Estimates from a network trained on simulations for real and hypothetical materials:

compound, space group, theory, remark, result
LuYAl2O6, Cc, ML-r2SCAN, -, effective mass of a hole (m*h) 2.82 mₑ
RhNi3S6 (10-17), R3, ML-r2SCAN, -, E_vac − EF 5.61 eV
CaRh2GeSi, I4mm, ML-r2SCAN, -, K0 120 GPa
"BiScO3/LaYO3 interface, (001) orientation, at the in-plane lattice constant of PbZrO3", -, an ML model of a dielectric-dependent hybrid + SOC, this method failed a lab check, conduction band discontinuity ΔEc (positive if higher in the second layer) 2.75 eV
RuAl(110)/TiO2-ended cubic perovskite-structured BaTiO3(001), -, ML-r2SCAN+rVV10 with HSE06 band edges, -, barrier height ΦBn 0.11 eV
Zn3Al4Sc4Te7S8, P-3m1, ML-r2SCAN+D4, -, ΔHf -1.25 eV per atom
Tl3Na2RbK6S6, Pc, ML-r2SCAN, -, effective mass of electrons 0.86 mₑ
Ru2ZrO6, P42/mnm, ML-r2SCANh, -, ε∞ 8.1